# A fitted model's guesses for known or invented materials

Task: estimate the ML-r²SCAN+rVV10 with HSE06 band edges result for a film of Zr5Al3C (10-11) on Pb2O3 (100) (remark: this method failed a lab check).
Answer: electron barrier 0.27 eV

Q: What does ML-r²SCAN+U give for Ba2AlWO6 [Cmme, orthorhombic]?
A: The hole mass is 4.4 m_e.

Q: What does ML-r²SCAN give for Ta and Pt on each other's sites in SrPt4Ta12 [Im-3, cubic] (charge: 0)?
A: The energy to exchange two nearby atoms is 0.70 eV.

Q: What does ML-r²SCAN give for Rh4Ni15Al [P4/mmm]?
A: The plasma frequency is 4.84 eV.

Q: What does ML-r²SCAN+rVV10 give for amorphous Co41S27Te17Ge15 (remark: a learned potential made the glass)?
A: The formation energy is -0.14 eV/atom.

Q: What does ML-r²SCAN+rVV10 give for LaPt2 (111) on DyNiSb (110) (remark: this method failed a lab check)?
A: The work of separation is 2.42 J/m².

Q: What does ML-HSE06 with spin–orbit coupling give for the interface of InAsP (62.5% P) with AlGaAs (87.5% Al), pseudomorphic on In0.625Al0.375As(001) (remark: this method failed a lab check)?
A: The hole barrier from the first layer into the second is 0.05 eV.

Q: What does ML-HSE06 on a learned potential's paths give for magnesium vacancy diffusion in Mg3ZnTe4 [P-43m, cubic] (ion charge: 2, path: the easiest)?
A: The migration barrier is 0.79 eV.

Task: estimate the ML-r²SCAN result for LaPt4Al3 [R-3m].
Answer: estimated band gap 0.00 eV

Q: What does ML-r²SCAN give for amorphous Si0.94Pb0.06O1.44N0.34 (remark: a learned potential made the glass)?
A: The static dielectric constant is 5.35.

Q: What does ML-HSE06 give for niobium incorporated on the titanium sublattice in dibarium titanate [P2_1/c, monoclinic] (remark: further charges may be stable)?
A: The transition level above valence band (+1/0) is 4.63 eV.

Q: What does ML-r²SCAN+rVV10 give for WMo3O4S4 [P3m1, trigonal]?
A: The formation energy is -1.51 eV/atom.